Neural-network predictions for real and hypothetical materials

ML-r2SCAN with spin–orbit coupling run on CaLaSiSClO7 (P1) finished: spin-splitting coefficient α_VB = 0.064 eV Å